Estimates for ideal, clean interfaces

Formula	Method	Remark	Work of separation [J m⁻²]
WSi₂(110) [I4/mmm]/KHoS₂(101̄4) [R3̄m] interface	surrogate r2SCAN+rVV10	this method failed a lab check: work of separation	1.14
W(111) [Pm3̄n]/Sr₃SnO(100) [Pm3̄m] interface	surrogate r2SCAN+rVV10	-	2.52
LaTe(100) [Fm3̄m]/AlP(110) [F4̄3m] interface	surrogate r2SCAN+rVV10	this method failed a lab check: work of separation	0.8
Ag(110) [Fm3̄m]/PrH₂(110) [Fm3̄m] interface	surrogate r2SCAN+rVV10	-	1.65
Pd₃Sn(100) [Pm3̄m]/MoSe₂(0001) [P6₃/mmc] interface	surrogate r2SCAN+rVV10	this method failed a lab check: work of separation	1.44
Ru₅Si₃(110) [Pbam]/CdGeAs₂(110) [I4̄2d] interface	surrogate r2SCAN+rVV10	this method failed a lab check: work of separation	2.63
ScGe₂(010) [Cmcm]/Ir₄Si₅(001) [P2₁/m] interface	surrogate r2SCAN+rVV10	-	2.95
Im-3m Fe(110) on P63/mmc TiSe(10-10)	surrogate r2SCAN+rVV10	-	2.84
ScAl₃(111) [Pm3̄m]/NbGe₂(0001) [P6₂22] interface	surrogate r2SCAN+rVV10	-	3.01
Fm-3m Ag(100) on P63/mmc ScTe(10-11)	surrogate r2SCAN+rVV10	-	1.65
Pnma PdSi(011) on Ccce AuSn4(001)	surrogate r2SCAN+rVV10	-	1.66
Nb₃Ge(110) [Pm3̄n]/RbSmS₂(101̄4) [R3̄m] interface	surrogate r2SCAN+rVV10	this method failed a lab check: work of separation	1.73
V₃B₂(201) [P4/mbm]/BaZnF₄(010) [Cmc2₁] interface	surrogate r2SCAN+rVV10	this method failed a lab check: work of separation	0.91
ZrTe₅(010) [Cmcm]/LiPb(101̄1) [R3̄m] interface	surrogate r2SCAN+rVV10	-	1.02
ZnCr₂O₄(110) [Fd3̄m]/SrP(101̄0) [P6̄2m] interface	surrogate r2SCAN+rVV10	-	2.03
I41/amd Sn(110) on Pm-3m ScAl3(100)	surrogate r2SCAN+rVV10	-	1.75
Ru(101̄1) [P6₃/mmc]/Y₂BiO₂(001) [I4/mmm] interface	surrogate r2SCAN+rVV10	-	3.18
V₂C(110) [Pbcn]/SrTl(100) [Pm3̄m] interface	surrogate r2SCAN+rVV10	-	2.77
P4/mmm SrNb4O6(001) on Pm-3m CoGa(110)	surrogate r2SCAN+rVV10	-	1.58
Pnma ZrPtGe(100) on I4/mmm Hf3Te2(001)	surrogate r2SCAN+rVV10	-	1.59
Ru(0001) [P6₃/mmc]/Ti₂C(111) [Fd3̄m] interface	surrogate r2SCAN+rVV10	-	5.69
RbPrSe₂(101̄1) [R3̄m]/SrMg₂Sb₂(0001) [P3̄m1] interface	surrogate r2SCAN+rVV10	-	0.41
F-43m CdTe(111)B on P-3m1 Hf2N2S(0001)	surrogate r2SCAN+rVV10	-	0.47
MgB₂(0001) [P6/mmm]/ErMg(110) [Pm3̄m] interface	surrogate r2SCAN+rVV10	-	4.37
R-3m PdCoO2(0001) on P213 PdGa(100)	surrogate r2SCAN+rVV10	-	3.99
ZrIr₃(110) [Pm3̄m]/LaCuO₃(101̄4) [R3̄c] interface	surrogate r2SCAN+rVV10	-	3.87
LuIr₂(111) [Fd3̄m]/Cs(111) [Im3̄m] interface	surrogate r2SCAN+rVV10	-	1.14
Ta(110) coating on rock salt-structured TiC(110)	surrogate r2SCAN+rVV10	this method has passed no lab check, and failed one on pairs that react	5.25
Ca₄As₂O(001) [I4/mmm]/ZnAl₂S₄(100) [Fd3̄m] interface	surrogate r2SCAN+rVV10	-	0.61
CuAl₂(101) [I4/mcm]/CaAg(001) [Cmcm] interface	surrogate r2SCAN+rVV10	-	1.93
Fm-3m MgSe(100) on F-43m InAs(100)	surrogate r2SCAN+rVV10	-	0.41
TaC(100) [Fm3̄m]/Nb(110) [Im3̄m] interface	surrogate r2SCAN+rVV10	-	3.82